Estimates from a network trained on simulations for possibly hypothetical materials (not first-principles results).

According to ML-r2SCAN+rVV10, the Mo (111)/ML arsenene contact has a unrelaxed work of separation of 4.41 J/m².
At the ML-r2SCAN+rVV10 with HSE06 band edges level, the Y (10-10)/ML ZrSe2 contact (remark: this method failed a lab check) shows an electron barrier of 0.33 eV.
At the ML-HSE06 on a learned potential's paths level, F migration by the vacancy mechanism in Rb2SOF4 (Cmcm) (charge: -1, path: the easiest) shows a migration barrier of 0.21 eV.
According to an ML model of a dielectric-dependent hybrid with spin–orbit coupling, the β-Ga0.75Al1.25O3/β-AlYO3 heterojunction, coherently strained to (−201)-oriented β-Al0.25Ga1.75O3 (remark: this method failed a lab check) has a hole barrier from the first layer into the second of -0.11 eV.
At the ML model of a dielectric-dependent hybrid with spin–orbit coupling level, the β-In0.25Al0.75GaO3/β-Al0.75In0.5Ga0.75O3 heterojunction, coherently strained to (010)-oriented β-Al0.5Ga1.5O3 (remark: this method failed a lab check) shows an electron barrier from the first layer into the second of -0.61 eV.
At the ML-r2SCAN+rVV10 with HSE06 band edges level, Rh (001) on LiF (110) shows an electron barrier of 6.23 eV.
According to ML-r2SCAN, quasi-harmonic to first order, orthorhombic Nb15GaGe2C18 (Pmmm, No. 47) has a mean linear thermal expansion at 300 K by r2SCAN of 7.4 10⁻⁶/K.
At the ML-r2SCAN level, β-Ga2O3 (010) contacted by AuPb2 shows an interface energy of 1.49 J/m².